Estimates for ideal, clean interfaces

Calculations on the Sc(0001)–Li3PO4(110) (lithiophosphate type) interface with surrogate r2SCAN+rVV10 (remark: this method failed a lab check: a work of adhesion's change between two substrates) yield a work of separation of 0.91 J/m².
With surrogate r2SCAN+rVV10, we obtain for the Ta(110)–MgB2(10−11) (aluminium diboride type) interface (remark: this method has passed no lab check, and failed one on pairs that react) a work of separation of 4.11 J/m².
With surrogate r2SCAN+rVV10, we obtain for I41/amd Mo2N(100) on P4mm PbTiO3(100) (remark: this method failed a lab check: work of separation) a work of separation of 2.89 J/m².
Calculations on a LaSb(100)/PdSi(111) stack with surrogate r2SCAN+rVV10 yield a work of separation of 1.61 J/m².
Calculations on a HfTe2(0001)/Ag(111) stack with surrogate r2SCAN+rVV10 yield a work of separation of 0.85 J/m².
With surrogate r2SCAN+rVV10, we obtain for P-6m2 WC(11-20) on Pm-3n W(110) a work of separation of 5.66 J/m².
With surrogate r2SCAN+rVV10, we obtain for Pm-3m Ti3AlC(111) on R-3m PtTe(0001) a work of separation of 2.12 J/m².
With surrogate r2SCAN+rVV10, we obtain for a Ta2B(001)/Mg3NF3(100) stack (remark: this method failed a lab check: work of separation) a work of separation of 1.75 J/m².
With surrogate r2SCAN+rVV10, we obtain for P6322 BaAl2O4(0001) on P4/nmm SnO(001) a work of separation of 0.44 J/m².
Calculations on Fd-3m MgSc2S4(100) on P-1 HfZrO4(001) [baddeleyite (001)] with surrogate r2SCAN+rVV10 yield a work of separation of 1.5 J/m².
With surrogate r2SCAN+rVV10, we obtain for a Zn2PN3(100)/AgScO2(0001) stack a work of separation of 1.61 J/m².
With surrogate r2SCAN+rVV10, we obtain for the Ni(111)–CeO2(110) (fluorite type) interface (remark: this method failed a lab check: a work of adhesion's change between two substrates) a work of separation of 1.65 J/m².
Calculations on the AgMg(110)–LaGaO3(010) (orthorhombic perovskite type) interface with surrogate r2SCAN+rVV10 (remark: this method failed a lab check: a work of adhesion's change between two substrates) yield a work of separation of 2.43 J/m².
With surrogate r2SCAN+rVV10, we obtain for a BiTi8O7(010)/TiAl(101) stack a work of separation of 2.4 J/m².
With surrogate r2SCAN+rVV10, we obtain for a Sc3InN(100)/Cu2O(110) stack (remark: this method failed a lab check: work of separation) a work of separation of 2.57 J/m².
With surrogate r2SCAN+rVV10, we obtain for a V5Si3(110)/GaPO4(10-12) stack (remark: this method failed a lab check: work of separation) a work of separation of 2.71 J/m².